These notes report only estimates from a machine-learned model of what the named methods would give, not calculations or measurements. Some random noise has been added.

For the Li interstitial as a nearest neighbour of Li substituting for Ge in germanium, we find the ML-estimated HSE06 pair dissociation energy (energy needed to split the neutral pair into isolated neutral defects) to be about 1.91 eV.
The ML-estimated r2SCAN prediction for the segregation energy of substitutional B at the buried interface of NbPt2-covered Si(111) (remark: an idealized interface) is -1.0 eV.
Turning to Zn(0001)/LaScO3(100) (orthorhombic perovskite structure) with 6.6 atoms of B per square nanometre between film and substrate (remark: this method failed a lab check: a work of adhesion's change between two substrates), the ML-estimated r2SCAN+rVV10 relaxed work of separation amounts to about 1.4 J/m2.
Going by ML-estimated r2SCAN, the film-substrate work of separation (including relaxation, with the impurity remaining on the surface where it is more stable) for the CuAu(101)/TaC(001) (rock salt structure) interface with 3.8e14 atoms/cm² of S (remark: not checked against measurements) should be 0.42 J/m².
With exchange and correlation described by ML-estimated HSE06, the pairing energy (isolated neutral defects minus neutral pair, positive if bound) for interstitial vanadium and W occupying one Ge site side by side in SiGe, ordered as zinc blende (the real alloy is random) is 2.1 eV.
Going by ML-estimated r2SCAN, the bulk-to-interface segregation energy for an extra Ag atom between lattice sites in the interfacial region of Gd/Si(001) (remark: an idealized interface) should be -2.3 eV.
For the Li-on-Hf substitution paired with the As-on-Hf substitution at nearest-neighbour distance in HfO2 (P21/c), the pair binding strength (energy by which the neutral pair lies below its separate neutral constituents) expected from ML-estimated HSE06 is 4.1 eV.
According to ML-estimated r2SCAN, the interface segregation energy (lowest-energy interface site minus semiconductor bulk site) for Al on the Ge sublattice at an interface site in the Ru2Si/Ge(110) stack (remark: an idealized interface) equals -0.56 eV.
For a complex of Ni at an interstitial site and Na at a site normally held by Ca at nearest-neighbour separation in CaF2, we find the ML-estimated HSE06 binding energy (energy released when two neutral defects form a neutral pair) to be 8.0 eV.
Note that the ML-estimated HSE06 neutral-pair binding energy for a substitutional Ta atom immediately neighbouring Mg on a host lattice site in Si is about 2.7 eV.
For the Li interstitial at the interface of Al on Si(111) (remark: an idealized interface), ML-estimated r2SCAN gives the interface segregation energy (referenced to the dopant inside the semiconductor, negative if the best interface site attracts it) as -0.7 eV.
Checked the ML-estimated HSE06 binding energy (cost of moving the two defects far apart, all species neutral) for Ga occupying one Si site immediately neighbouring Au substituting for Si in silicon and got 0.2 eV.
If you need the pair binding energy (energy of the isolated neutral defects minus that of the neutral pair) for CdTe with the Cu_i defect sitting right next to the Mo_i defect, ML-estimated HSE06 gives 0.7 eV.
Here the work of separation (relaxed separated slabs minus the joined interface, per unit area, with the impurity on its preferred side) for an overlayer of Bi(0001) on Sc2O3(110) (bixbyite structure) with 5.1e14 atoms/cm² of B at the buried interface (remark: this method failed a lab check: a work of adhesion's change between two substrates) is given by ML-estimated r2SCAN+rVV10 as about 0.6 J/m2.
For reference, the ML-estimated HSE06 neutral complex binding energy for Au at a site normally held by Si adjacent to Li at an interstitial site in SiGe (F-43m) is about 1.3 eV.
